According to ML-r2SCAN meta-GGA, orthorhombic V3Co9Cu2Si4Ni12 in Pmmn has an electrical resistivity at 300 K of 37.2 μΩ·cm. At the ML-r2SCAN meta-GGA level, Y2NiIrAl in Imm2 shows a shear modulus of 39.5 GPa. According to ML-r2SCAN+rVV10, tetragonal La3Mg6Zn4In2Ga12 in P4/mmm has a bulk modulus B of 64 GPa. According to ML-r2SCAN meta-GGA, orthorhombic CaY2O4 in Cmcm has a shear modulus of 61 GPa. At the ML-RPBE level, the (112) surface of Sc5Si2Sb in I4/mcm shows an E_ads(Cl) from RPBE of -2.98 eV. According to an ML model of the study of adsorption in HSE06 (starting from r2SCAN+rVV10's structures), the (101) orthorhombic HoPd2Si surface in Pnma has an E_ads of CO (HSE06) of -1.33 eV. At the ML-r2SCAN+rVV10 level, Nb5Mo5WO26 in Pbcn shows an estimated E_gap of 0.00 eV. According to ML-r2SCAN meta-GGA, rhombohedral PrU3Cr8Si6Pd2 in R-3m has a shear modulus of 68 GPa.